All values below are estimates from a machine-learned model of what the named method would give, not calculations or measurements. Some random noise has been added.

What does ML-estimated HSE06 give for the pairwise binding energy of an interstitial Ag atom in the first coordination shell of a single C interstitial in SiGe, ordered as zinc blende (the real alloy is random) (remark: all defects neutral)? 0.9 eV.
As for a defect pair in SiGe, ordered as zinc blende (the real alloy is random) with the Mn_i defect next to one vanadium atom in place of a host Si atom, the pair binding strength (energy by which the neutral pair lies below its separate neutral constituents) with ML-estimated HSE06 comes out at 1.42 eV.
System: a defect pair in germanium with B at a site normally held by Ge next to interstitial Fe (remark: all defects neutral); functional: ML-estimated HSE06; binding energy: 1.70 eV.
Method: ML-estimated HSE06; property: binding energy (cost of moving the two defects far apart, all species neutral); structure: an extra Mn atom between lattice sites and vanadium on the Si sublattice in adjacent positions in the SiGe (F-43m) lattice; value: about 1.44 eV.
For reference, the ML-estimated HSE06 interstitial-to-cluster binding energy for the Zn interstitial added to a vacancy decorated with four P on adjacent substitutional sites in Ge (remark: all defects neutral) is about 4.1 eV.
Result for a single B interstitial as a nearest neighbour of P on the Ge sublattice in SiGe (F-43m), ML-estimated HSE06 level, binding energy (cost of moving the two defects far apart, all species neutral): 1.9 eV.
If you need the pair binding energy for a defect pair in germanium with an extra Cu atom between lattice sites next to substitutional Re (remark: all defects neutral), ML-estimated HSE06 gives about 1.2 eV.
For a system consisting of an extra Pt atom between lattice sites adjacent to the Li_i defect in germanium (remark: all defects neutral), the ML-estimated HSE06 defect-pair binding energy is 0.97 eV.
